Neural-network predictions for real and hypothetical materials

rhombohedral MnBaAsF (space group R3m), (11-20) facet by ML-r²SCAN -> ionization energy 3.49 eV